About these data: all values are estimated by a machine-learned model of the named method and are neither calculated nor measured. Some random noise has been added.

[surrogate HSE06] The pair binding energy for a defect pair in SiGe (F-43m) with interstitial Li next to a single Li atom replacing Si (remark: all defects neutral) is about 1.75 eV.
System: interstitial vanadium directly beside As substituting for Si in Si; functional: surrogate HSE06; pair binding strength (energy by which the neutral pair lies below its separate neutral constituents): 0.6 eV.
Question: For Ag at an interstitial site directly beside the Mn-on-Si substitution in silicon, what is the neutral-pair binding energy (positive when the pair is more stable than its separate neutral parts) in surrogate HSE06? Answer: 2.02 eV.
The value we adopt for the surrogate r2SCAN interface segregation energy (lowest-energy interface site minus semiconductor bulk site) of an interface between Yb3Ge5 and Si(111) containing one P atom in place of a host Si atom (remark: an idealized interface) is about -0.8 eV.
At the surrogate HSE06 level, the trap binding energy (last interstitial only, all species neutral, positive if trapped) for the complex formed when one C atom in an interstitial position joins a vacancy decorated with two P on adjacent substitutional sites in germanium is 2.8 eV.
Next is one Zn atom in an interstitial position and As at a site normally held by O on neighbouring sites in bixbyite In2O3 (remark: all defects neutral), where surrogate HSE06 puts the pairwise binding energy at 1.7 eV.
In the case of one Fe atom in an interstitial position at the junction of TiSi and SiGe(110) (remark: an idealized interface), the segregation energy per dopant atom from surrogate r2SCAN is about -3.48 eV.
The entry for the 1NN complex of H substituting for S with the As-on-S substitution in zinc-blende ZnS records the surrogate HSE06 neutral complex binding energy as about 1.6 eV.
System: one Zr atom in place of a host Mo atom next to one P atom in place of a host Mo atom in bulk 2H-MoS2; functional: surrogate HSE06; pair binding energy (neutral charge states, negative if unbound): about 0.3 eV.
Q: What is the surrogate HSE06 overall cluster binding energy (all species neutral, positive when more stable than the fully separated parts) for the dopant-decorated vacancy Al3CV in germanium? A: 1.41 eV.
The interfacial dopant segregation energy obtained with surrogate r2SCAN for one Ru atom in an interstitial position at the SiGe(110) face beneath a layer of Nb3Ge (remark: an idealized interface) is -2.13 eV.
Applied to the nearest-neighbour configuration of the O interstitial and Sc on the Ge sublattice in SiGe (F-43m), surrogate HSE06 gives the complex binding energy (sum of the two neutral formation energies minus that of the neutral pair) as 1.83 eV.
